Machine-learning estimates, not calculations

hexagonal La2O3, complex of an Y_La substitution and a N_i interstitial | ML-predicted HSE06 | complex binding energy for total charge -1 0.22 eV
SiGe (F-43m), Nb migration by the interstitial mechanism, ordered zinc-blende, charge +1 | ML-estimated r2SCAN | migration enthalpy 1.84 eV